These calculated values have been blurred a little, so none is exact.

The short answer is that the approximate HSE06 + spin-orbit coupling barrier height for holes going from the first layer to the second layer for the Si1−xGex (x = 0.8125)/Si1−xGex (x = 0.65625) heterojunction, (001) orientation, at the in-plane lattice constant of Si0.25Ge0.75 is about 0.2 eV.
The value we adopt for the approximate HSE06 + spin-orbit coupling barrier height for holes going from the first layer to the second layer of the AlAs1−xSbx (x = 0.75)/InAs heterojunction, (001) orientation, at the in-plane lattice constant of InAs is about 0.13 eV.
For the AlxGa1−xSb (x = 0.375)/InxAl1−xSb (x = 0.125) heterojunction, (001) orientation, at the in-plane lattice constant of InAs, approximate HSE06 + spin-orbit coupling gives the barrier height for holes going from the first layer to the second layer as 0.3 eV.
Within the approximate HSE06 + spin-orbit coupling approximation, the barrier height for holes going from the first layer to the second layer for the In0.1875Ga0.8125As0.8125Sb0.1875/GaAs1−xSbx (x = 0.4375) heterojunction, (001) orientation, at the in-plane lattice constant of InP takes the value about 0.02 eV.
System: the AlAs/AlxGa1−xAs (x = 0.3125) heterojunction, (110) orientation, at the in-plane lattice constant of GaAs; functional: approximate HSE06 + spin-orbit coupling; barrier height for holes going from the first layer to the second layer: -0.4 eV.
Approximate HSE06 + spin-orbit coupling barrier height for holes going from the first layer to the second layer for the InxGa1−xSb (x = 0.25)/InAs1−xSbx (x = 0.1875) heterojunction, (001) orientation, at the in-plane lattice constant of InAs: 0.25 eV.
According to approximate HSE06 + spin-orbit coupling, the barrier height for holes going from the first layer to the second layer for Hg0.25Zn0.75S/CdS on GaAs(001) equals about 0.04 eV.
The approximate dielectric-dependent hybrid + spin-orbit coupling result for the barrier height for holes going from the first layer to the second layer of the KTaxSb1−xO3 (x = 0.5)/PbTiO3 heterojunction, (001) orientation, at the in-plane lattice constant of KTa0.5Sb0.5O3 is -1.8 eV.
For the AlAs1−xPx (x = 0.1875)/InxGa1−xP (x = 0.5) heterojunction, (001) orientation, at the in-plane lattice constant of GaAs, we find the approximate HSE06 + spin-orbit coupling barrier height for holes going from the first layer to the second layer to be -0.1 eV.
The value we adopt for the approximate HSE06 + spin-orbit coupling barrier height for holes going from the first layer to the second layer of the CdS1−xTex (x = 0.25)/CdS1−xSex (x = 0.375) heterojunction, (001) orientation, at the in-plane lattice constant of CdS0.625Se0.375 is about 0.44 eV.
The barrier height for holes going from the first layer to the second layer obtained with approximate HSE06 + spin-orbit coupling for the InxGa1−xP (x = 0.5625)/GaP1−xSbx (x = 0.4375) heterojunction, (001) orientation, at the in-plane lattice constant of GaAs is -0.74 eV.
For the LaYO3/BaxPb1−xHfO3 (x = 0.5) heterojunction, (001) orientation, at the in-plane lattice constant of LaYO3, the barrier height for holes going from the first layer to the second layer at the approximate dielectric-dependent hybrid + spin-orbit coupling level of theory is -0.06 eV.
Question: For the AlP/In0.125Ga0.875As0.25P0.75 heterojunction, (001) orientation, at the in-plane lattice constant of Al0.875Ga0.125P, what is the barrier height for holes going from the first layer to the second layer in approximate HSE06 + spin-orbit coupling? Answer: -1.09 eV.
Question: For the β-(AlxGa1−x)2O3 (x = 0.375)/β-Al0.5In0.25Ga1.25O3 heterojunction, (001) orientation, at the in-plane lattice constant of β-Ga2O3 (remark: this method failed a lab check: barrier for holes), what is the barrier height for holes going from the first layer to the second layer in approximate dielectric-dependent hybrid + spin-orbit coupling? Answer: about 0.0 eV.
